{"compound": "Ba₂P₇Br", "space_group": "P2₁/m", "method": "ML-r²SCAN+rVV10 and r²SCAN", "intensity of the strongest infrared line [km/mol]": 160}
{"compound": "CaSnSi₃O₉", "space_group": "P6̄c2", "method": "ML-r²SCAN", "intensity of the strongest infrared line [km/mol]": 2793}
{"compound": "Sr₂SiS₄", "space_group": "Pnma", "method": "ML-r²SCAN+rVV10 and r²SCAN", "intensity of the strongest infrared line [km/mol]": 524}
{"compound": "Sc₂S₃", "space_group": "P3̄1c", "method": "ML-r²SCAN+rVV10 and r²SCAN", "intensity of the strongest infrared line [km/mol]": 1424}
{"compound": "Ga₂AlAsSe₃", "space_group": "Cm", "method": "ML-r²SCAN+rVV10 and r²SCAN", "intensity of the strongest infrared line [km/mol]": 348}
{"compound": "Rb₂Al₄CoO₇F₉", "space_group": "P2₁2₁2₁", "method": "ML-r²SCAN+U and HSE06", "intensity of the strongest infrared line [km/mol]": 1427}
{"compound": "VTe₃P₆O₁₂", "space_group": "P2₁", "method": "ML-r²SCAN+rVV10 and r²SCAN", "intensity of the strongest infrared line [km/mol]": 2979}
{"compound": "SrLa₂O₄", "space_group": "Cmcm", "method": "ML-r²SCAN", "intensity of the strongest infrared line [km/mol]": 1925}